# Estimates from a network trained on simulations for known or invented materials

With ML-r2SCAN, we obtain for tetragonal ZrCaP (No. 129) a B0 of 72 GPa. With ML-r2SCAN+rVV10, we obtain for Li4Hf3As4 (Immm) a B0 of 86 GPa. With ML-r2SCAN+U, we obtain for monoclinic W3PdCs6F20 (No. 5) a B0 of 18.7 GPa. Calculations on orthorhombic Pt5Cu (No. 65) with ML-r2SCAN yield a B0 of 253 GPa. Calculations on ScRu3Rh2 (P-3m1) with ML-PBEsol yield a B0 of 257 GPa. With ML-r2SCAN, we obtain for rhombohedral Rh3Mg2Si (No. 166) a B0 of 156 GPa. With ML-r2SCAN, we obtain for Ag7SrF12 (R-3) a B0 of 49.7 GPa. Calculations on tetragonal MgCaBa2 (No. 99) with ML-r2SCAN yield a B0 of 12.9 GPa.